Formula & Space group & Case & Functional & Result \\
\hline
Mg4InAl7Te16 & P1 & (111) surface & ML-r²SCAN & surface formation energy 0.4 J/m² \\
Li8Mn3W4O15 & Cm & - & ML-r2SCAN+U & modulus of rigidity (G) 65 GPa \\
SnIn2Se4 & Pmma & - & ML-r2SCAN+U & B$_{0}$ 34 GPa \\
Sn$_{2}$P$_{2}$O$_{6}$ & P2$_{1}$/c, #14 & (011) surface plane & ML-r2SCAN+rVV10 & surface formation energy 0.3 J/m² \\